Surrogate-model predictions

* α-Al2O3, nearest-neighbour configuration of the Cl-on-O substitution and the P-on-O substitution: ML-estimated HSE06 binding energy, neutral complex from neutral partners 5.24 eV
* beta-Ga2O3 [C2/m], interstitial H with Cd occupying one Ga site as its nearest neighbour: ML-predicted HSE06 binding energy when E_F lies at mid-gap 0.69 eV